Surrogate-model predictions

Ti atom at an interstitial site [0] in AlN (wurtzite) was studied in surrogate HSE06, where its migration barrier equals 2.15 eV.